Mo3Bi4Ca3Ba9O19 (space group #31) / ML-r2SCAN+rVV10 / atomisation energy per atom: 5.48 eV atom⁻¹
Ti2GeSi2Te (space group P4mm) / ML-r²SCAN / atomisation energy per atom: 4.64 eV atom⁻¹
AgIrLa4 (space group #216) / ML-r²SCAN / atomisation energy per atom: 4.76 eV atom⁻¹
MgPt32Ag6 (space group P-3m1) / ML-r²SCAN / atomisation energy per atom: 5.25 eV atom⁻¹
Zr5Lu8O22 (space group #38) / ML-r²SCAN / atomisation energy per atom: 7.41 eV atom⁻¹
In3CaGe4 (space group #229) / ML-r²SCAN / atomisation energy per atom: 3.05 eV atom⁻¹
Ru2Zr3LaBaGeS (space group #115) / ML-r²SCAN / atomisation energy per atom: 5.64 eV atom⁻¹
Sr2AsP3S8 (space group #9) / ML-r2SCAN+rVV10 / atomisation energy per atom: 3.96 eV atom⁻¹
C12H12Cl4P2Zr (space group #2) / ML-r2SCAN+rVV10 / atomisation energy per atom: 4.79 eV atom⁻¹
CdAlSrBO5 (space group #15) / ML-r²SCAN / atomisation energy per atom: 5.65 eV atom⁻¹
C16H15ClN2O2S (space group #2) / ML-r2SCAN+rVV10 / atomisation energy per atom: 4.96 eV atom⁻¹
HfNbZn (space group I4/mmm) / ML-r2SCAN+rVV10 / atomisation energy per atom: 5.16 eV atom⁻¹
HgTlSc13Te21 (space group #9) / ML-r2SCAN+rVV10 / atomisation energy per atom: 4.35 eV atom⁻¹
Pt2Sb2Se5 (space group P-3m1) / ML-r2SCAN+rVV10 / atomisation energy per atom: 3.85 eV atom⁻¹
Ag3MgBa2 (space group #8) / ML-r²SCAN / atomisation energy per atom: 2.60 eV atom⁻¹
Pd3Ba4 (space group #166) / ML-r²SCAN / atomisation energy per atom: 3.43 eV atom⁻¹